compound  space group  method  result
Bi2Ag2O2TeS  P4mm  ML-DFT-r2SCAN  hole mass 0.56 m_e
Pb2ZnMoO6  R3  ML-r2SCAN+U  hole mass 1.48 m_e
VCuPW2O10  P1  ML-r2SCAN+U  hole mass 8.3 m_e
Rb2GdScO4  Pbcn  an ML model of a calculation of effective masses (r2SCAN on HSE06's structure, without spin-orbit coupling)  mean hole mass 4.4 mₑ
Be3Zr2O7  P-421m  ML-DFT-r2SCAN  hole mass 2.98 m_e
Li2GdPO  Pbcn  ML-DFT-r2SCAN  hole mass 0.41 m_e
BaAgAlF6  P312  ML-DFT-r2SCAN  hole mass 26.4 m_e
Pd4O5S3  P-1  ML-r2SCAN+U  hole mass 1.77 m_e
Y2MgHfO6  R3  ML-DFT-r2SCAN  hole mass 3.9 m_e
K2LiPuBr6  P21/c  ML-r2SCAN+U+rVV10  hole mass 23.1 m_e
RbNaZn2P2  P-3m1  ML-DFT-r2SCAN  hole mass 0.46 m_e
BaMnP2O8  Cc  ML-r2SCAN+U  hole mass 5.4 m_e
CeSe2O6H2  P-1  ML-r2SCAN+rVV10  hole mass 3.8 m_e
CsNp4Tl3In4Sb18Cl6  P-1  ML-r2SCAN+rVV10  hole mass 2.35 m_e
SrHgTi2O6  P42mc  ML-DFT-r2SCAN  hole mass 1.51 m_e
Si5H13NO  P212121  ML-r2SCAN+rVV10  hole mass 5.2 m_e
Ta2SnCl4O3  R3m  ML-r2SCAN+rVV10  hole mass 6.4 m_e
KTiO(AsO4)  Pnma  ML-DFT-r2SCAN  hole mass 3.9 m_e
Cs2Pd(BrO3)6  R-3  ML-DFT-r2SCAN  hole mass 16.3 m_e
CsK2CdI5  I4/mcm  ML-r2SCAN+rVV10  hole mass 1.79 m_e
KBa2Ta3O10  P4/mmm  ML-DFT-r2SCAN  hole mass 2.80 m_e
C9H14N3O10S3Tb  P-1  ML-r2SCAN+rVV10  hole mass 11.2 m_e
Ag2TiCl6  P-1  ML-r2SCAN+rVV10  hole mass 2.26 m_e
K2Y2Se3S  P1  ML-r2SCAN+rVV10  hole mass 0.83 m_e